Learned estimates of DFT results for real and hypothetical materials (not first-principles results).

compound, symmetry, system, method, remark, result
orthorhombic YCuHfS4, Imma, -, ML-r²SCAN, -, CBM effective mass 0.34 m0
Sr2Ca3TaAl5W3, Pmm2, (210) surface, ML-r²SCAN, -, surface energy per unit area 0.94 J m⁻²
melt-quenched amorphous La0.67Al0.33O1.5, -, -, ML-r²SCAN, a learned potential made the glass, predicted bandgap with tail states 3.95 eV
monoclinic ordered AgAlTe0.5Se1.5, C2, Sr_Ag, ML-HSE, further charges may be stable, (+/0) level relative to the valence band maximum 2.18 eV
"In0.25Ga0.75As0.625P0.375/GaAs heterojunction, pseudomorphic on InP(001)", -, -, ML-HSE06 + spin-orbit coupling, this method failed a lab check, barrier height for holes going from In0.25Ga0.75As0.625P0.375 to GaAs -0.15 eV
Ca2SnPt2Cu, P-4m2, -, ML-GGA-PBEsol, -, bulk modulus K 88 GPa
tetragonal BaCaMnMoO6, P4mm, -, ML-r2SCAN+U, -, predicted VBM–CBM gap 0.84 eV
Sr-terminated cubic perovskite-type SrVO3(001) with a Ni(001) overlayer, -, -, ML-r2SCAN+rVV10, this method failed a lab check, ideal work of separation (W_sep) 1.36 J m⁻²